Estimated by a model fitted to DFT

- Pm-3m BaNbO3(111) on Fm-3m SrCl2(111): ML-predicted r2SCAN+rVV10 (remark: this method failed a lab check: work of separation) interfacial work of separation 0.68 J/m^2
- R-3c NdAlO3(10-11) on P-31m PbSb2O6(11-20): ML-predicted r2SCAN+rVV10 interfacial work of separation 1.8 J/m^2
- P21/c SrBiO3(010) on Pm-3m BaSnO3(110): ML-predicted r2SCAN+rVV10 interfacial work of separation 2.46 J/m^2
- Pm-3m FeRh(100) on C2/m Ga4GeO8(001): ML-predicted r2SCAN+rVV10 (remark: this method failed a lab check: work of separation) interfacial work of separation 2.68 J/m^2
- P-421c Pd4S(001) on I4/mmm OsAl2(001): ML-predicted r2SCAN+rVV10 (remark: this method failed a lab check: work of separation) interfacial work of separation 4.49 J/m^2
- trigonal NiTe₂(0001)/rhombohedral LiPb(112̄0) interface: ML-predicted r2SCAN+rVV10 interfacial work of separation 0.77 J/m^2
- D03 LaMg₃(110)/TiSi₂(021) [Cmcm] interface: ML-predicted r2SCAN+rVV10 interfacial work of separation 2.37 J/m^2
- orthorhombic AuSn₄(110)/tetragonal Y₂Ge₂O₇(001) interface: ML-predicted r2SCAN+rVV10 (remark: this method failed a lab check: work of separation) interfacial work of separation 0.75 J/m^2
- bct In(001)/cubic Cu₃Au(100) interface: ML-predicted r2SCAN+rVV10 interfacial work of separation 2.33 J/m^2
- hexagonal Zr(0001)/cubic LiBr(100) interface: ML-predicted r2SCAN+rVV10 (remark: this method failed a lab check: work of separation) interfacial work of separation 0.57 J/m^2
- perovskite Ti₃AlN(100)/ε-Cu₁₅Si₄(100) interface: ML-predicted r2SCAN+rVV10 interfacial work of separation 3.11 J/m^2
- orthorhombic LaGaO₃(001)/orthorhombic perovskite LaCrO₃(100) interface: ML-predicted r2SCAN+rVV10 interfacial work of separation 3.27 J/m^2
- Nb(110) on FeSi-structured RhSi(110): ML-predicted r2SCAN+rVV10 (remark: this method has passed no lab check, and failed one on pairs that react) interfacial work of separation 3.95 J/m^2
- trigonal Ti₆O(101̄0)/fcc Cu(100) interface: ML-predicted r2SCAN+rVV10 interfacial work of separation 3.6 J/m^2
- orthorhombic Cu₃Sn(100)/cubic PbS(110) interface: ML-predicted r2SCAN+rVV10 (remark: this method failed a lab check: work of separation) interfacial work of separation 0.81 J/m^2
- cubic Sr₃SnO(100)/hexagonal ZrB₂(112̄0) interface: ML-predicted r2SCAN+rVV10 interfacial work of separation 1.95 J/m^2
- WC-type ZrTe(112̄0)/monoclinic Ag₂SiS₃(101̄) interface: ML-predicted r2SCAN+rVV10 (remark: this method failed a lab check: work of separation) interfacial work of separation 0.98 J/m^2
- R-3m KSmS2(10-14) on Cmc21 BaZnF4(010): ML-predicted r2SCAN+rVV10 interfacial work of separation 0.71 J/m^2
- cubic Ca(111)/PuBr3-type DyCl₃(001) interface: ML-predicted r2SCAN+rVV10 (remark: this method failed a lab check: work of separation) interfacial work of separation 1.42 J/m^2
- P4/nmm InBi(001) on P4132 Ta3Al2C(100): ML-predicted r2SCAN+rVV10 interfacial work of separation 2.15 J/m^2
- hexagonal Ru(0001)/β-Ta₂N(0001) interface: ML-predicted r2SCAN+rVV10 interfacial work of separation 6.25 J/m^2
- α-Ge₃N₄(101̄0)/cubic RbF(100) interface: ML-predicted r2SCAN+rVV10 interfacial work of separation 1.04 J/m^2
- tetragonal In₂S₃(001)/tetragonal Cu₂WS₄(001) interface: ML-predicted r2SCAN+rVV10 interfacial work of separation 0.34 J/m^2
- face-centered cubic Ag(100)/tetragonal HfH₂(101) interface: ML-predicted r2SCAN+rVV10 interfacial work of separation 2.04 J/m^2
- P63/mmc Cd(0001) on I-42d AgAlTe2(101): ML-predicted r2SCAN+rVV10 (remark: this method failed a lab check: work of separation) interfacial work of separation 0.59 J/m^2
- Cmc21 Ag5SbS4(110) on R-3m KNdS2(0001): ML-predicted r2SCAN+rVV10 interfacial work of separation 0.49 J/m^2
- SnSe(100) [Pnma]/rhombohedral RbTbSe₂(101̄4) interface: ML-predicted r2SCAN+rVV10 interfacial work of separation 0.5 J/m^2
- Sr(001) on C-terminated antiperovskite-structured Ti₃AlC(111): ML-predicted r2SCAN+rVV10 (remark: this method has passed no lab check, and failed one on pairs that react) interfacial work of separation 2.19 J/m^2
- hexagonal C(0001)/hexagonal SrAg₅(112̄1) interface: ML-predicted r2SCAN+rVV10 interfacial work of separation 0.48 J/m^2
- NaCl-type TbTe(100)/orthorhombic PbBr₂(100) interface: ML-predicted r2SCAN+rVV10 (remark: this method failed a lab check: work of separation) interfacial work of separation 0.74 J/m^2
- P63/mmc Ti(0001) on I4/mmm Ba2PbO4(001): ML-predicted r2SCAN+rVV10 (remark: this method failed a lab check: work of separation) interfacial work of separation 4.11 J/m^2
- P63/mmc Ta2GaC(0001) on Cmce P(010): ML-predicted r2SCAN+rVV10 (remark: this method failed a lab check: work of separation) interfacial work of separation 2.95 J/m^2